Estimates for ideal, clean interfaces

cubic BaF2(110)/cubic CdF2(110) stack; ML-predicted r2SCAN+rVV10; work of interfacial separation: 0.73 J m-2
tetragonal BaNb7O9(001)/cubic BaMoO3(100) stack; ML-predicted r2SCAN+rVV10; work of interfacial separation: 2.89 J m-2
Pm-3m TbMg(111) on R-3m Ba3P2O8(0001); ML-predicted r2SCAN+rVV10 (remark: this method failed a lab check: work of separation); work of interfacial separation: 1.17 J m-2
cubic TiW(100) [bcc (100)]/hexagonal Cd(0001) stack; ML-predicted r2SCAN+rVV10; work of interfacial separation: 2.18 J m-2
rhombohedral NdAlO3(10-14)/cubic HgF2(110) stack; ML-predicted r2SCAN+rVV10; work of interfacial separation: 2.26 J m-2
Fd-3m MgCu2(110) on Fm-3m K2Te(111); ML-predicted r2SCAN+rVV10 (remark: this method failed a lab check: work of separation); work of interfacial separation: 0.67 J m-2
Pd(111) deposited on ZnGa2O4(001) (spinel structure); ML-predicted r2SCAN+rVV10 (remark: this method failed a lab check: a work of adhesion's change between two substrates); work of separation (WoS): 1.4 J m-2
Nowotny–Juza LiZnP(110)/tetragonal CuGaSe2(103) stack; ML-predicted r2SCAN+rVV10; work of interfacial separation: 0.75 J m-2
Cr(110) deposited on Hf-ended SrHfO3(101) (orthorhombic perovskite structure); ML-predicted r2SCAN+rVV10 (remark: this method failed a lab check: a work of adhesion's change between two substrates); work of separation (WoS): 1.93 J m-2
hexagonal Re(10-11)/orthorhombic Y3TaO7(110) stack; ML-predicted r2SCAN+rVV10 (remark: this method failed a lab check: work of separation); work of interfacial separation: 2.03 J m-2
orthorhombic PtGe2(010)/rhombohedral NaScO2(10-14) stack; ML-predicted r2SCAN+rVV10 (remark: this method failed a lab check: work of separation); work of interfacial separation: 0.55 J m-2
ζ-Fe2N-type W2C(111)/tetragonal CaMoO4(101) stack; ML-predicted r2SCAN+rVV10 (remark: this method failed a lab check: work of separation); work of interfacial separation: 1.58 J m-2
Pm-3m HfRu(110) on Fmmm Cs2P3(001); ML-predicted r2SCAN+rVV10 (remark: this method failed a lab check: work of separation); work of interfacial separation: 0.51 J m-2
orthorhombic V3B4(001)/cubic HfO2(111) stack; ML-predicted r2SCAN+rVV10 (remark: this method failed a lab check: work of separation); work of interfacial separation: 2.3 J m-2
cubic SrMg(100)/tetragonal TaMoN(001) stack; ML-predicted r2SCAN+rVV10; work of interfacial separation: 1.71 J m-2
R32 Ni3S2(10-11) on R-3m B13C2(0001); ML-predicted r2SCAN+rVV10; work of interfacial separation: 2.45 J m-2